# Output of a DFT surrogate for materials that may not exist

Q: What does ML-DFT (r2SCAN) give for tetragonal LaCuAl3 in I4mm?
A: The lightness (L*) is 80.

Q: What does ML-DFT (r2SCAN) give for monoclinic Te8Rh2Sn in Cm?
A: The lightness (L*) is 81.

Q: What does ML-DFT (r2SCAN) give for tetragonal Pd3W2Ru in P4/mmm?
A: The lightness (L*) is 84.

Q: What does ML-DFT (r2SCAN) give for orthorhombic Mg25Ga2Ag3Rh10 in Fmmm?
A: The lightness (L*) is 79.

Q: What does ML-DFT (r2SCAN) give for Ba3Ni3Ge4Au in P4/mbm?
A: The lightness (L*) is 72.

Q: What does ML-DFT (r2SCAN) give for CaLaAu2Zn2 in P-3m1?
A: The lightness (L*) is 82.

Task: estimate the ML-DFT (r2SCAN) result for orthorhombic ZnCu4Hg2Pt in Pmm2.
Answer: lightness (L*) 84

Task: estimate the ML-DFT (r2SCAN) result for Nb4Pt5Ca in Im-3.
Answer: lightness (L*) 81

Q: What does ML-DFT (r2SCAN) give for orthorhombic Sr5In6Au13 in Cmcm?
A: The lightness (L*) is 84.

Q: What does ML-DFT (r2SCAN) give for Zr3RuIn3Sn2 in P-62m?
A: The lightness (L*) is 76.

Task: estimate the ML-DFT (r2SCAN) result for ZnIn3Cu3Pd2 in P1.
Answer: lightness (L*) 85

Task: estimate the ML-DFT (r2SCAN) result for cubic ScRhB in F-43m.
Answer: lightness (L*) 75

Task: estimate the ML-DFT (r2SCAN) result for monoclinic SnAu13 in C2/m.
Answer: lightness (L*) 86

Task: estimate the ML-DFT (r2SCAN) result for hexagonal Sr2MgAl12Rh in P-62m.
Answer: lightness (L*) 84

Q: What does ML-r²SCAN+rVV10 give for cubic Zn4CoSi12 in Im-3?
A: The lightness (L*) is 81.

Task: estimate the ML-DFT (r2SCAN) result for CeEuCoH6 in F-43m.
Answer: lightness (L*) 54

Q: What does ML-DFT (r2SCAN) give for orthorhombic Sc9CoIrAu4 in Cmme?
A: The lightness (L*) is 75.

Task: estimate the ML-DFT (r2SCAN) result for trigonal CaAu2Mn2In in P-3m1.
Answer: lightness (L*) 81

Task: estimate the ML-r²SCAN+rVV10 result for Li2IrSe6 in C2/m.
Answer: lightness (L*) 68

Q: What does ML-DFT (r2SCAN) give for monoclinic Mn2Nb8Co3Mo10 in Cm?
A: The lightness (L*) is 83.

Task: estimate the ML-DFT (r2SCAN) result for orthorhombic CaMg9As4PRh14 in Imma.
Answer: lightness (L*) 77

Task: estimate the ML-DFT (r2SCAN) result for orthorhombic Pm6CdIn5 in Immm.
Answer: lightness (L*) 81

Task: estimate the ML-DFT (r2SCAN) result for orthorhombic Sr2Au5As4 in Fmmm.
Answer: lightness (L*) 74

Task: estimate the ML-DFT (r2SCAN) result for trigonal Ca3Mg6CoRe5Sn9 in P3m1.
Answer: lightness (L*) 74

Task: estimate the ML-DFT (r2SCAN) result for cubic TaCo2 in Fd-3m.
Answer: lightness (L*) 81

Q: What does ML-DFT (r2SCAN) give for monoclinic RuRhGaGe in P2/m?
A: The lightness (L*) is 75.

Task: estimate the ML-DFT (r2SCAN) result for tetragonal CuAmOI in P4/nmm.
Answer: lightness (L*) 51

Task: estimate the ML-DFT (r2SCAN) result for hexagonal AlPdSn in P-62m.
Answer: lightness (L*) 85

Q: What does ML-DFT (r2SCAN) give for trigonal La2Ag4AsBi in P-3m1?
A: The lightness (L*) is 75.

Q: What does ML-DFT (r2SCAN) give for Sc6RuCu5 in Cmmm?
A: The lightness (L*) is 71.

Task: estimate the ML-DFT (r2SCAN) result for tetragonal BaTaIr2Al in I-4m2.
Answer: lightness (L*) 74

Q: What does ML-DFT (r2SCAN) give for orthorhombic Ba2Zn2In3 in Cmcm?
A: The lightness (L*) is 79.